Estimates, from a fitted model

CuSe5 shows an ML-estimated elastic constant C12 of around 14.8 GPa.
The ML-estimated average volume per atom of BaEuZn2Co2As4 is generally given as 20.9 Å³.
It is known that NaInH4 has an ML-estimated C_12 of 9.8 GPa.
Keep in mind that the ML-estimated fundamental band gap of ZnCoRhO4 is 1.9 electron volts.
Mn4P11 is characterized by a room-temperature ML-estimated formation enthalpy per atom of -0.35 eV/at..
As a reference point, SnH5N2CCl3 has an ML-estimated ionization energy of 7.63 electron volts.
entry: TbAlPt | ML-estimated Debye temperature | 205 kelvin
Ag6TeSe6 has an ML-estimated fundamental gap that is 0.58 eV.